Approximate values: calculated results with some random noise added.

In the case of a vertical WSeS/SnS heterostructure of monolayers, the conduction-band edge of WSeS above that of SnS from approximate r2SCAN+rVV10 with HSE06 band edges is -0.69 eV.
The approximate r2SCAN result for the association energy (Ag(Zn)^{0} + V(Zn)^{-} → (Ag(Zn)-V(Zn))^{-}, energy cost of separating the pair) of Ag on Zn's site next to a vacancy of Zn in wurtzite ZnO (P63mc) is about 0.2 eV.
For the hexagonal AlN(10-10)/hexagonal BaAl2O4(0001) heterointerface, the valence-band edge of AlN above that of BaAl2O4 at the approximate r2SCAN+rVV10 with HSE06 band edges level of theory is 0.9 eV.
The table lists the approximate HSE06 association energy (neutral defects, energy cost of separating the pair) for In(Hf)-Y(Hf) in monoclinic HfO2 (P21/c) (remark: the host may rearrange around In_Hf–Y_Hf(0)) as 1.10 eV.
The approximate HSE06 result for the association energy (V(Sb)^{-} + H(i)^{+} → (V(Sb)-H(i))^{0}, energy cost of separating the pair) of V(Sb)-H(i) in zinc-blende GaSb (F-43m) (remark: v_Sb–H_i can rearrange into a lower defect; v_Sb(-1) can rearrange into a lower defect; v_Sb can rearrange into a lower defect) is about 1.71 eV.
Approximate HSE06 (2+/0) charge transition level above the VBM for Si(Ga)-Sn(Ga) in beta-Ga2O3 (remark: at or just beyond a band edge in HSE06): 4.31 eV.
For C on Ge's site next to interstitial F in diamond-cubic Ge (Fd-3m), the approximate HSE06 association energy (E_F at the VBM, energy cost of separating the pair) is about 0.02 eV.
The table lists the approximate HSE06 association energy (E_F at the CBM, energy cost of separating the pair) for Al(Si)-V(O) in α-quartz SiO2 as 0.17 eV.
The valence-band edge of ZrNCl above that of HfS2 that approximate r2SCAN+rVV10 with HSE06 band edges assigns to a vertical HfS2/ZrNCl heterostructure of monolayers (remark: this method failed a lab check: barrier for holes) is -0.6 eV.
Approximate r2SCAN predicts the migration barrier in all three dimensions for Si diffusing interstitially in CdTe (F-43m, zinc-blende, q = +2) to be about 1.1 eV.
For V(Mo)-V(S) in molybdenite (MoS2) (P63/mmc), we find the approximate HSE06 association energy (neutral defects, energy cost of separating the pair) to be about 1.90 eV.
The approximate r2SCAN upper-bound estimate of the three-dimensional migration energy barrier for Sn migration by the interstitial mechanism in YOF (R-3m, rhombohedral, charge +4) (remark: The r2SCAN search in the smaller supercell gave a path whose top lies 0.7 eV above this path's highest saddle in that same cell; In r2SCAN a form with the displaced host atom further from the guest, or the host further rearranged, lies up to 0.1 eV below the lowest compact form; In r2SCAN the search met a form with two or more host atoms on other elements' sites, 3.7 eV under the path's top; The r2SCAN search in 96 sites also met a path whose top is at only about 2.3 eV; The lowest form's or the saddle's largest moves, in the smaller cell and then in HSE06, add up to over 0.8 Å, so HSE06's value is less sure) is 4.7 eV.
Within approximate HSE06, the (0/−) charge transition level above the VBM for Al(Ge)-Y(Ge) in alpha-quartz GeO2 (P3121) (remark: Al_Ge–Y_Ge can rearrange into a lower defect) comes to about 2.4 eV.
This section concerns β-Al0.5Ga1.5O3/β-Al1.25Ga0.75O3 on β-Al0.75Ga1.25O3(−201), whose conduction-band edge of β-Al1.25Ga0.75O3 above that of β-Al0.5Ga1.5O3 in approximate dielectric-dependent hybrid + spin-orbit coupling is 0.71 eV.
Estimated GB segregation energy E_seg per defect for the Mo Σ5(310) grain boundary with S at interstitial site 1 (approximate r2SCAN): about -2.82 eV.
Within approximate HSE06, the (0/−) charge transition level above the VBM for Hf(Al)-V(Al) in theta-Al2O3 comes to 0.8 eV.
Within approximate HSE06 + spin-orbit coupling, the valence-band edge of Hg0.3125Mg0.6875S above that of Cd0.125Mg0.875S for the HgxMg1−xS (x = 0.3125)–CdxMg1−xS (x = 0.125) heterointerface, strained to GaAs (001) comes to about 0.51 eV.
Density functional theory with approximate r2SCAN puts the (2+/+) charge transition level above the VBM for Zr(Hf)-Cu(i) in monoclinic HfO2 at about 1.55 eV.
